LaMgAl13Cu2 in No. 164 by ML-r2SCAN => plasma frequency 5.3 eV
La3Zn in No. 123 by ML-r2SCAN, from the Fermi surface => average Drude plasma frequency 3.7 eV
Ca6PdZn2 in No. 71 by ML-r2SCAN, from the Fermi surface => average Drude plasma frequency 2.7 eV
MgRh2Sn4 in No. 166 by ML-r2SCAN => plasma frequency 5.2 eV